Machine-learning estimates for materials that may not exist.

We ran ML-r2SCAN+rVV10 on TaOI2Br (space group No. 12) and found that its bulk modulus B_0 is 24.0 GPa.
We ran ML-r2SCAN with HSE06's shift on a-Si0.39Ta0.37Ca0.24O1.297N0.432 (remark: a learned potential made the glass; this method failed a lab check) and found that its predicted E_g (Tauc) is 3.99 eV.
When a (010) slab of Na4WO5 (space group No. 2) is calculated with ML-r2SCAN, the ionization potential is 4.39 eV.
When N on B's site in Ca3BN3 (space group P63/m) is calculated with ML-DD-RSH-CAM (remark: further charges may be stable), the charge-state transition level (0/-) referenced to the VBM is 2.45 eV.